Estimated by a model fitted to DFT

Compound & System & Method & Binding energy (positive if they attract) (Al_Hf(-1) + N_i(+3) → Al_Hf–N_i(+2)) [eV] \\
\hline
monoclinic HfO2 & Al_Hf substitutional defect adjacent to an interstitial N atom & estimated HSE06 & 2.76 \\